# Learned estimates of DFT results for possibly hypothetical materials

Within ML-r2SCAN, tetragonal LaAg$_{8}$Ga$_{4}$ in I4/mmm, no. 139 is found to have an interband contribution to ε$_{2}$ at 0.75 eV of 62.
Within ML-r2SCAN, orthorhombic CaAuIn$_{2}$ in Cmcm, no. 63 is found to have an interband contribution to ε$_{2}$ at 0.75 eV of 32.3.
Within ML-r2SCAN+rVV10, orthorhombic SrAg$_{2}$GeTe$_{4}$ in I222, no. 23 is found to have an interband contribution to ε$_{2}$ at 0.75 eV of 0.483.
trigonal MgPtSn$_{2}$ in P$\bar{3}$m1, no. 164 was studied in ML-r2SCAN, where its interband contribution to ε$_{2}$ at 0.75 eV equals 30.1.
monoclinic SrAg$_{9}$Al$_{3}$ in C2/m, no. 12 was studied in ML-r2SCAN, where its interband contribution to ε$_{2}$ at 0.75 eV equals 70.
Within ML-r2SCAN, La3Ir4Pd2 in C2/m is found to have an interband contribution to ε$_{2}$ at 0.75 eV of 41.8.
Within ML-r2SCAN, ZrCu3Ga in P21/m is found to have an interband contribution to ε$_{2}$ at 0.75 eV of 57.
tetragonal La$_{2}$Eu$_{2}$YFeRu in I4mm, no. 107 was studied in ML-r2SCAN+rVV10, where its interband contribution to ε$_{2}$ at 0.75 eV equals 41.5.
monoclinic HfAl$_{2}$IrOs$_{2}$O$_{3}$ in Pm, no. 6 was studied in ML-r2SCAN, where its interband contribution to ε$_{2}$ at 0.75 eV equals 7.9.
Within ML-r2SCAN+rVV10, monoclinic La$_{5}$YSe$_{6}$ in C2/m, no. 12 is found to have an interband contribution to ε$_{2}$ at 0.75 eV of 3.88.
tetragonal MoAlP in I4mm, no. 107 was studied in ML-r2SCAN, where its interband contribution to ε$_{2}$ at 0.75 eV equals 2.90.
tetragonal WGaGeSi in I4/mmm, no. 139 was studied in ML-r2SCAN, where its interband contribution to ε$_{2}$ at 0.75 eV equals 10.7.
orthorhombic FeSrGaPt in Pmmm, no. 47 was studied in ML-r2SCAN, where its interband contribution to ε$_{2}$ at 0.75 eV equals 36.2.
Within ML-r2SCAN, monoclinic Sr$_{2}$Mg$_{5}$Ag$_{3}$Pt$_{2}$Au$_{2}$ in C2/c, no. 15 is found to have an interband contribution to ε$_{2}$ at 0.75 eV of 63.
tetragonal Mn$_{3}$GeC in I4/mcm, no. 140 was studied in ML-r2SCAN, where its interband contribution to ε$_{2}$ at 0.75 eV equals 40.6.
Within ML-r2SCAN, monoclinic Sr$_{4}$Zr$_{2}$In$_{3}$Ag$_{3}$ in P2$_{1}$/m, no. 11 is found to have an interband contribution to ε$_{2}$ at 0.75 eV of 37.0.
cubic Yb$_{4}$Au$_{7}$In$_{6}$ in Im$\bar{3}$m, no. 229 was studied in ML-r2SCAN, where its interband contribution to ε$_{2}$ at 0.75 eV equals 77.
cubic GdRh$_{2}$ in Fd$\bar{3}$m, no. 227 was studied in ML-r2SCAN, where its interband contribution to ε$_{2}$ at 0.75 eV equals 66.
Ba2Pt6GeB in R-3m was studied in ML-r2SCAN, where its interband contribution to ε$_{2}$ at 0.75 eV equals 38.0.
tetragonal Ca$_{2}$NiPt$_{3}$Ga$_{4}$ in P$\bar{4}$m2, no. 115 was studied in ML-r2SCAN, where its interband contribution to ε$_{2}$ at 0.75 eV equals 64.
Nd12Nb3Zn2Se4S10 in C2/m was studied in ML-r2SCAN, where its interband contribution to ε$_{2}$ at 0.75 eV equals 27.1.
orthorhombic Sc$_{4}$YSnN in Cmcm, no. 63 was studied in ML-r2SCAN, where its interband contribution to ε$_{2}$ at 0.75 eV equals 31.5.
Within ML-r2SCAN+rVV10, Y5PtSb4 in Immm is found to have an interband contribution to ε$_{2}$ at 0.75 eV of 17.0.
tetragonal Rh$_{5}$CuPt$_{4}$ in P4/mmm, no. 123 was studied in ML-r2SCAN, where its interband contribution to ε$_{2}$ at 0.75 eV equals 105.
Within ML-r2SCAN, rhombohedral La$_{2}$Y$_{2}$Sc$_{3}$NiSe$_{9}$ in R$\bar{3}$m, no. 166 is found to have an interband contribution to ε$_{2}$ at 0.75 eV of 9.4.
Within ML-r2SCAN, cubic YAg$_{2}$Cu in Fm$\bar{3}$m, no. 225 is found to have an interband contribution to ε$_{2}$ at 0.75 eV of 48.8.
Within ML-r2SCAN, monoclinic In$_{5}$Si$_{2}$Hf$_{5}$ in C2/c, no. 15 is found to have an interband contribution to ε$_{2}$ at 0.75 eV of 45.1.
Within ML-r2SCAN, monoclinic Ta$_{7}$MnNb$_{7}$MoN$_{8}$ in C2/m, no. 12 is found to have an interband contribution to ε$_{2}$ at 0.75 eV of 54.
rhombohedral CuIr$_{2}$Ga$_{4}$ in R$\bar{3}$m, no. 166 was studied in ML-r2SCAN, where its interband contribution to ε$_{2}$ at 0.75 eV equals 46.3.
Rh3Zn2S2 in R-3m was studied in ML-r2SCAN, where its interband contribution to ε$_{2}$ at 0.75 eV equals 24.8.
orthorhombic TaCo$_{4}$B$_{2}$ in Cmmm, no. 65 was studied in ML-r2SCAN, where its interband contribution to ε$_{2}$ at 0.75 eV equals 63.
cubic VCd$_{5}$ in F$\bar{4}$3m, no. 216 was studied in ML-r2SCAN, where its interband contribution to ε$_{2}$ at 0.75 eV equals 37.6.